Machine-learning estimates for possibly hypothetical materials (not simulated directly)

With ML-DFT (r2SCAN), we obtain for CuIn3 (Cmcm) a colour CIELAB (L*) of 94.0.